# Estimates from a network trained on simulations for materials that may not exist

Q: What does ML-HSE06+SOC give for the In$_{0.25}$Ga$_{0.75}$As$_{0.4375}$P$_{0.5625}$/Al$_{0.875}$Ga$_{0.125}$As$_{0.1875}$Sb$_{0.8125}$ heterojunction, (001) orientation, at the in-plane lattice constant of InAs (remark: this method failed a lab check)?
A: The valence band step from Al$_{0.875}$Ga$_{0.125}$As$_{0.1875}$Sb$_{0.8125}$ to In$_{0.25}$Ga$_{0.75}$As$_{0.4375}$P$_{0.5625}$ is 0.0 eV.

Task: estimate the ML-HSE06+SOC result for the Al$_{0.125}$Ga$_{0.875}$As$_{0.5625}$P$_{0.4375}$/Al$_{0.625}$Ga$_{0.375}$P$_{0.75}$Sb$_{0.25}$ heterojunction, (001) orientation, at the in-plane lattice constant of GaAs (remark: this method failed a lab check).
Answer: valence band step from Al$_{0.625}$Ga$_{0.375}$P$_{0.75}$Sb$_{0.25}$ to Al$_{0.125}$Ga$_{0.875}$As$_{0.5625}$P$_{0.4375}$ 0.0 eV

Task: estimate the ML-HSE06+SOC result for the Zn$_{0.4375}$Cd$_{0.5625}$Se/AlAs$_{0.6875}$P$_{0.3125}$ heterojunction, (001) orientation, at the in-plane lattice constant of GaAs (remark: this method failed a lab check).
Answer: valence band step from AlAs$_{0.6875}$P$_{0.3125}$ to Zn$_{0.4375}$Cd$_{0.5625}$Se -0.2 eV

Task: estimate the ML-HSE06+SOC result for the In$_{0.4375}$Al$_{0.5625}$As/In$_{0.3125}$Ga$_{0.6875}$P heterojunction, (110) orientation, at the in-plane lattice constant of In$_{0.3125}$Al$_{0.6875}$As (remark: this method failed a lab check).
Answer: valence band step from In$_{0.3125}$Ga$_{0.6875}$P to In$_{0.4375}$Al$_{0.5625}$As 0.0 eV

Q: What does ML-HSE06+SOC give for the Hg$_{0.1875}$Mg$_{0.8125}$S/In$_{0.5}$Ga$_{0.5}$As$_{0.1875}$P$_{0.8125}$ heterojunction, (001) orientation, at the in-plane lattice constant of AlAs (remark: this method failed a lab check)?
A: The valence band step from In$_{0.5}$Ga$_{0.5}$As$_{0.1875}$P$_{0.8125}$ to Hg$_{0.1875}$Mg$_{0.8125}$S is -1.5 eV.

Q: What does ML-HSE06+SOC give for In0.875Ga0.125As/Al0.6875Ga0.3125Sb on GaAs0.125Sb0.875(001) (remark: this method failed a lab check)?
A: The valence band step from Al$_{0.6875}$Ga$_{0.3125}$Sb to In$_{0.875}$Ga$_{0.125}$As is -0.4 eV.

Task: estimate the ML-HSE06+SOC result for the In$_{0.375}$Ga$_{0.625}$N/Si$_{0.53125}$Ge$_{0.46875}$ heterojunction, (110) orientation, at the in-plane lattice constant of AlAs (remark: this method failed a lab check).
Answer: valence band step from Si$_{0.53125}$Ge$_{0.46875}$ to In$_{0.375}$Ga$_{0.625}$N -0.6 eV

Task: estimate the ML-HSE06+SOC result for the In$_{0.5625}$Al$_{0.0625}$Ga$_{0.375}$As/In$_{0.875}$Al$_{0.125}$As$_{0.6875}$P$_{0.3125}$ heterojunction, (001) orientation, at the in-plane lattice constant of InAs (remark: this method failed a lab check).
Answer: valence band step from In$_{0.875}$Al$_{0.125}$As$_{0.6875}$P$_{0.3125}$ to In$_{0.5625}$Al$_{0.0625}$Ga$_{0.375}$As 0.2 eV

Task: estimate the ML-HSE06+SOC result for the GaAs$_{0.4375}$Sb$_{0.5625}$/Al$_{0.5625}$Ga$_{0.4375}$P heterojunction, (001) orientation, at the in-plane lattice constant of AlP (remark: this method failed a lab check).
Answer: valence band step from Al$_{0.5625}$Ga$_{0.4375}$P to GaAs$_{0.4375}$Sb$_{0.5625}$ 1.7 eV

Task: estimate the ML-HSE06+SOC result for the Al$_{0.25}$Ga$_{0.75}$As/Si heterojunction, (001) orientation, at the in-plane lattice constant of GaAs (remark: this method failed a lab check).
Answer: valence band step from Si to Al$_{0.25}$Ga$_{0.75}$As 0.0 eV

Q: What does ML-HSE06+SOC give for the GaAs$_{0.5625}$Sb$_{0.4375}$/In$_{0.5}$Al$_{0.3125}$Ga$_{0.1875}$As$_{0.125}$P$_{0.875}$ heterojunction, (110) orientation, at the in-plane lattice constant of InP (remark: this method failed a lab check)?
A: The valence band step from In$_{0.5}$Al$_{0.3125}$Ga$_{0.1875}$As$_{0.125}$P$_{0.875}$ to GaAs$_{0.5625}$Sb$_{0.4375}$ is 0.8 eV.

Q: What does ML-HSE06+SOC give for the Zn$_{0.4375}$Cd$_{0.5625}$Se/In$_{0.25}$Al$_{0.625}$Ga$_{0.125}$As heterojunction, (001) orientation, at the in-plane lattice constant of InP (remark: this method failed a lab check)?
A: The valence band step from In$_{0.25}$Al$_{0.625}$Ga$_{0.125}$As to Zn$_{0.4375}$Cd$_{0.5625}$Se is -0.6 eV.

Task: estimate the ML-HSE06+SOC result for the In$_{0.3125}$Ga$_{0.6875}$As$_{0.25}$Sb$_{0.75}$/GaAs$_{0.5625}$Sb$_{0.4375}$ heterojunction, (110) orientation, at the in-plane lattice constant of GaSb (remark: this method failed a lab check).
Answer: valence band step from GaAs$_{0.5625}$Sb$_{0.4375}$ to In$_{0.3125}$Ga$_{0.6875}$As$_{0.25}$Sb$_{0.75}$ 0.1 eV

Q: What does ML-HSE06+SOC give for CdS0.4375Se0.5625/Al0.5625Ga0.4375As0.4375Sb0.5625 on Zn0.375Cd0.625S(001) (remark: this method failed a lab check)?
A: The valence band step from Al$_{0.5625}$Ga$_{0.4375}$As$_{0.4375}$Sb$_{0.5625}$ to CdS$_{0.4375}$Se$_{0.5625}$ is -1.4 eV.

Q: What does ML-HSE06+SOC give for the AlAs$_{0.3125}$P$_{0.6875}$/AlAs$_{0.75}$P$_{0.25}$ heterojunction, (001) orientation, at the in-plane lattice constant of GaAs (remark: this method failed a lab check)?
A: The valence band step from AlAs$_{0.75}$P$_{0.25}$ to AlAs$_{0.3125}$P$_{0.6875}$ is -0.1 eV.

Q: What does ML-HSE06+SOC give for the In$_{0.875}$Ga$_{0.125}$As/In$_{0.5625}$Al$_{0.4375}$As heterojunction, (110) orientation, at the in-plane lattice constant of InP (remark: this method failed a lab check)?
A: The valence band step from In$_{0.5625}$Al$_{0.4375}$As to In$_{0.875}$Ga$_{0.125}$As is 0.4 eV.

Task: estimate the ML-HSE06+SOC result for the ZnSe/Si$_{0.25}$Ge$_{0.75}$ heterojunction, (110) orientation, at the in-plane lattice constant of GaAs (remark: this method failed a lab check).
Answer: valence band step from Si$_{0.25}$Ge$_{0.75}$ to ZnSe -1.4 eV

Q: What does ML-HSE06+SOC give for Zn0.1875Cd0.8125Se/In0.125Al0.6875Ga0.1875As0.6875Sb0.3125 on InP(001) (remark: this method failed a lab check)?
A: The valence band step from In$_{0.125}$Al$_{0.6875}$Ga$_{0.1875}$As$_{0.6875}$Sb$_{0.3125}$ to Zn$_{0.1875}$Cd$_{0.8125}$Se is -0.9 eV.

Task: estimate the ML-HSE06+SOC result for the ZnSe$_{0.9375}$Te$_{0.0625}$/MgS$_{0.875}$Te$_{0.125}$ heterojunction, (001) orientation, at the in-plane lattice constant of Si$_{0.375}$Ge$_{0.625}$ (remark: this method failed a lab check).
Answer: valence band step from MgS$_{0.875}$Te$_{0.125}$ to ZnSe$_{0.9375}$Te$_{0.0625}$ 0.8 eV

Task: estimate the ML-HSE06+SOC result for the Si/In$_{0.0625}$Al$_{0.9375}$As$_{0.3125}$P$_{0.6875}$ heterojunction, (110) orientation, at the in-plane lattice constant of Ge (remark: this method failed a lab check).
Answer: valence band step from In$_{0.0625}$Al$_{0.9375}$As$_{0.3125}$P$_{0.6875}$ to Si 0.6 eV

Q: What does ML-HSE06+SOC give for In0.375Al0.625P/MgS on In0.25Al0.75As(001) (remark: this method failed a lab check)?
A: The valence band step from MgS to In$_{0.375}$Al$_{0.625}$P is 1.9 eV.

Q: What does ML-HSE06+SOC give for GaAs/Cd0.375Mg0.625S on ZnSe(001) (remark: this method failed a lab check)?
A: The valence band step from Cd$_{0.375}$Mg$_{0.625}$S to GaAs is 2.0 eV.

Task: estimate the ML-HSE06+SOC result for MgS/GaAs0.875P0.125 on GaAs(001) (remark: this method failed a lab check).
Answer: valence band step from GaAs$_{0.875}$P$_{0.125}$ to MgS -2.4 eV

Task: estimate the ML-HSE06+SOC result for In0.1875Ga0.8125P0.1875Sb0.8125/GaSb on InAs(001) (remark: this method failed a lab check).
Answer: valence band step from GaSb to In$_{0.1875}$Ga$_{0.8125}$P$_{0.1875}$Sb$_{0.8125}$ -0.1 eV

Task: estimate the ML-HSE06+SOC result for the In$_{0.375}$Ga$_{0.625}$As/Al$_{0.0625}$Ga$_{0.9375}$As$_{0.4375}$Sb$_{0.5625}$ heterojunction, (001) orientation, at the in-plane lattice constant of InP (remark: this method failed a lab check).
Answer: valence band step from Al$_{0.0625}$Ga$_{0.9375}$As$_{0.4375}$Sb$_{0.5625}$ to In$_{0.375}$Ga$_{0.625}$As -0.4 eV

Q: What does ML-HSE06+SOC give for the In$_{0.8125}$Al$_{0.1875}$As$_{0.5}$P$_{0.5}$/AlAs$_{0.5}$P$_{0.5}$ heterojunction, (001) orientation, at the in-plane lattice constant of GaAs (remark: this method failed a lab check)?
A: The valence band step from AlAs$_{0.5}$P$_{0.5}$ to In$_{0.8125}$Al$_{0.1875}$As$_{0.5}$P$_{0.5}$ is 0.6 eV.

Q: What does ML-HSE06+SOC give for the In$_{0.5}$Al$_{0.5}$Sb/In$_{0.125}$Al$_{0.875}$Sb heterojunction, (001) orientation, at the in-plane lattice constant of In$_{0.0625}$Al$_{0.9375}$Sb (remark: this method failed a lab check)?
A: The valence band step from In$_{0.125}$Al$_{0.875}$Sb to In$_{0.5}$Al$_{0.5}$Sb is 0.3 eV.

Task: estimate the ML-HSE06+SOC result for Si0.90625Sn0.09375/Si0.21875Ge0.78125 on Si0.5Ge0.5(110) (remark: this method failed a lab check).
Answer: valence band step from Si$_{0.21875}$Ge$_{0.78125}$ to Si$_{0.90625}$Sn$_{0.09375}$ -0.4 eV

Q: What does ML-HSE06+SOC give for the AlAs$_{0.375}$Sb$_{0.625}$/In$_{0.8125}$Ga$_{0.1875}$As$_{0.375}$P$_{0.625}$ heterojunction, (001) orientation, at the in-plane lattice constant of InAs (remark: this method failed a lab check)?
A: The valence band step from In$_{0.8125}$Ga$_{0.1875}$As$_{0.375}$P$_{0.625}$ to AlAs$_{0.375}$Sb$_{0.625}$ is 0.1 eV.

Task: estimate the ML-HSE06+SOC result for the Hg$_{0.0625}$Zn$_{0.9375}$Te/Al$_{0.9375}$Ga$_{0.0625}$As heterojunction, (001) orientation, at the in-plane lattice constant of InP (remark: this method failed a lab check).
Answer: valence band step from Al$_{0.9375}$Ga$_{0.0625}$As to Hg$_{0.0625}$Zn$_{0.9375}$Te 0.5 eV

Task: estimate the ML-HSE06+SOC result for GaAs/In0.6875Al0.3125As on In0.27Ga0.73As(110) (remark: this method failed a lab check).
Answer: valence band step from In$_{0.6875}$Al$_{0.3125}$As to GaAs 0.0 eV

Q: What does ML-HSE06+SOC give for AlAs0.5Sb0.5/Hg0.3125Zn0.6875S on InP(001) (remark: this method failed a lab check)?
A: The valence band step from Hg$_{0.3125}$Zn$_{0.6875}$S to AlAs$_{0.5}$Sb$_{0.5}$ is 0.9 eV.